ML-r2SCAN with HSE06 band edges predicts that Mg vacancy in MgCaO2 (space group Pna21) (in the growth that favours it most) (remark: further charges may be stable) has an E_f(q = +2, EF = E_VBM) of 2.5 eV.
ML-r2SCAN with HSE06 band edges gives interstitial Ta in NiTa2O6 (space group Pbcn) (in the growth that favours it most) (remark: further charges may be stable) an E_f(q = +2, EF = E_VBM) of -2.8 eV.
ML-r2SCAN with HSE06 band edges predicts that oxygen-site nitrogen (N_O) in tetragonal LaOF (space group P4/nmm) (at the allowed chemical potentials that minimize its formation energy) (remark: further charges may be stable) has an E_f(q = +2, EF = E_VBM) of -2.0 eV.
ML-r2SCAN+rVV10 with HSE06 band edges gives aluminum-site dysprosium (Dy_Al) in tetragonal Al₂SiTe (space group I4̄2d) (at the allowed chemical potentials that minimize its formation energy) (remark: further charges may be stable) an E_f(q = +2, EF = E_VBM) of 2.5 eV.
ML-r2SCAN with HSE06 band edges predicts that gallium-site oxygen (O_Ga) in cubic ordered Ga₀.₇₅Al₀.₂₅P (space group P4̄3m) (at the allowed chemical potentials that minimize its formation energy) (remark: further charges may be stable) has an E_f(q = +2, EF = E_VBM) of 3.6 eV.
ML-r2SCAN with HSE06 band edges predicts that O on F's site in KHF2 (space group I4/mcm) (in the growth that favours it most) (remark: further charges may be stable) has an E_f(q = +2, EF = E_VBM) of -1.4 eV.
ML-r2SCAN+rVV10 with HSE06 band edges predicts that V on Al's site in AlSb (space group P63mc) (in the growth that favours it most) (remark: further charges may be stable) has an E_f(q = +2, EF = E_VBM) of 2.3 eV.
ML-r2SCAN with HSE06 band edges predicts that Mg on La's site in LaSbO4 (space group P21/c) (in the growth that favours it most) (remark: further charges may be stable) has an E_f(q = +2, EF = E_VBM) of 0.9 eV.
ML-r2SCAN with HSE06 band edges gives oxygen-site osmium (Os_O) in cubic ordered BaZr₀.₅Ti₀.₅O₃ (space group Fm3̄m) (at the allowed chemical potentials that minimize its formation energy) (remark: further charges may be stable) an E_f(q = +2, EF = E_VBM) of -1.2 eV.
ML-r2SCAN with HSE06 band edges predicts that magnesium-site cobalt (Co_Mg) in chalcopyrite MgGeP₂ (at the allowed chemical potentials that minimize its formation energy) (remark: further charges may be stable) has an E_f(q = +2, EF = E_VBM) of 1.9 eV.
ML-r2SCAN with HSE06 band edges predicts that interstitial O in Ca2Ta2O7 (space group C2/m) (in the growth that favours it most) (remark: further charges may be stable) has an E_f(q = +2, EF = E_VBM) of 0.5 eV.
ML-r2SCAN+rVV10 with HSE06 band edges predicts that the magnesium vacancy (V_Mg) in tetragonal ordered Mg₀.₂Cd₀.₈S (space group I4̄) (at the allowed chemical potentials that minimize its formation energy) (remark: further charges may be stable) has an E_f(q = +2, EF = E_VBM) of 0.9 eV.
ML-r2SCAN with HSE06 band edges predicts that interstitial oxygen (Oᵢ) in monoclinic CdBiW₂IO₈ (space group P2) (at the allowed chemical potentials that minimize its formation energy) (remark: further charges may be stable) has an E_f(q = +2, EF = E_VBM) of 1.1 eV.
ML-r2SCAN with HSE06 band edges gives interstitial O in Y3B5O12 (space group Pmna) (in the growth that favours it most) (remark: further charges may be stable) an E_f(q = +2, EF = E_VBM) of 1.6 eV.
ML-r2SCAN with HSE06 band edges gives interstitial Si in BaSiO3 (space group P212121) (in the growth that favours it most) (remark: further charges may be stable) an E_f(q = +2, EF = E_VBM) of -3.7 eV.
ML-r2SCAN with HSE06 band edges gives oxygen-site carbon (C_O) in rhombohedral La₆MoO₁₂ (space group R3̄) (at the allowed chemical potentials that minimize its formation energy) (remark: further charges may be stable) an E_f(q = +2, EF = E_VBM) of -1.3 eV.
ML-r2SCAN with HSE06 band edges predicts that oxygen-site carbon (C_O) in anticotunnite Li₂O (at the allowed chemical potentials that minimize its formation energy) (remark: further charges may be stable) has an E_f(q = +2, EF = E_VBM) of -0.9 eV.
ML-r2SCAN with HSE06 band edges gives Nd at the Ag position in Ag2BaF2SrTe2 (space group P4mm, no. 99) (defect formation energy minimized over growth conditions) (remark: further charges may be stable) an E_f(q = +2, EF = E_VBM) of 1.2 eV.
ML-r2SCAN with HSE06 band edges predicts that a phosphorus-on-fluorine antisite defect (P_F) in tetragonal SrMgPF (space group P4/nmm) (at the allowed chemical potentials that minimize its formation energy) (remark: further charges may be stable) has an E_f(q = +2, EF = E_VBM) of 1.3 eV.
ML-r2SCAN with HSE06 band edges predicts that yttrium-site chromium (Cr_Y) in monoclinic Y₂Si₂O₇ (space group P2₁/c) (at the allowed chemical potentials that minimize its formation energy) (remark: further charges may be stable) has an E_f(q = +2, EF = E_VBM) of -0.8 eV.
ML-r2SCAN with HSE06 band edges gives N on O's site in BiNbO4 (space group I41/a) (in the growth that favours it most) (remark: further charges may be stable) an E_f(q = +2, EF = E_VBM) of 0.5 eV.
ML-r2SCAN with HSE06 band edges predicts that nitrogen-site carbon (C_N) in hexagonal AlN (space group P6₃mc) (at the allowed chemical potentials that minimize its formation energy) (remark: further charges may be stable) has an E_f(q = +2, EF = E_VBM) of 1.3 eV.
ML-r2SCAN+rVV10 with HSE06 band edges predicts that a selenium-on-sulfur antisite defect (Se_S) in hexagonal ordered MgSe₀.₈₁₂₅S₀.₁₈₇₅ (space group P6₃/mmc) (at the allowed chemical potentials that minimize its formation energy) (remark: further charges may be stable) has an E_f(q = +2, EF = E_VBM) of 0.2 eV.
ML-r2SCAN with HSE06 band edges predicts that the oxygen vacancy (V_O) in monoclinic ordered GdIn₀.₅Al₀.₅O₃ (space group P2₁/c) (at the allowed chemical potentials that minimize its formation energy) (remark: further charges may be stable) has an E_f(q = +2, EF = E_VBM) of -3.7 eV.
ML-r2SCAN+rVV10 with HSE06 band edges gives interstitial aluminum (Alᵢ) in orthorhombic Al₄CON₂ (space group Pmn2₁) (at the allowed chemical potentials that minimize its formation energy) (remark: further charges may be stable) an E_f(q = +2, EF = E_VBM) of 0.6 eV.
ML-r2SCAN with HSE06 band edges predicts that interstitial oxygen (Oᵢ) in cubic BaIn₂Si₃O₁₀ (space group Fd3̄m) (at the allowed chemical potentials that minimize its formation energy) (remark: further charges may be stable) has an E_f(q = +2, EF = E_VBM) of 1.5 eV.
ML-r2SCAN+rVV10 with HSE06 band edges gives Be vacancy in Sr2BeBiP (space group P21/m) (in the growth that favours it most) (remark: further charges may be stable) an E_f(q = +2, EF = E_VBM) of 1.6 eV.
ML-r2SCAN with HSE06 band edges gives the sulfur vacancy (V_S) in monoclinic HgAu₄Ge₂S₇ (space group Cc) (at the allowed chemical potentials that minimize its formation energy) (remark: further charges may be stable) an E_f(q = +2, EF = E_VBM) of 0.8 eV.
ML-r2SCAN with HSE06 band edges gives N on O's site in Ge2NbO6 (space group P-1) (in the growth that favours it most) (remark: further charges may be stable) an E_f(q = +2, EF = E_VBM) of 1.2 eV.
ML-r2SCAN with HSE06 band edges predicts that the nitrogen vacancy (Vac_N) in orthorhombic Ca₃VN₃ (space group Cmcm) (at the allowed chemical potentials that minimize its formation energy) (remark: further charges may be stable) has an E_f(q = +2, EF = E_VBM) of -0.3 eV.
ML-r2SCAN with HSE06 band edges gives the oxygen vacancy (V_O) in monoclinic GdTaO₄ (space group P2/c) (at the allowed chemical potentials that minimize its formation energy) (remark: further charges may be stable) an E_f(q = +2, EF = E_VBM) of -5.9 eV.
ML-r2SCAN+rVV10 with HSE06 band edges gives a beryllium-on-zinc antisite defect (Be_Zn) in monoclinic BeZnTe₂ (space group Cm) (at the allowed chemical potentials that minimize its formation energy) (remark: further charges may be stable) an E_f(q = +2, EF = E_VBM) of 1.6 eV.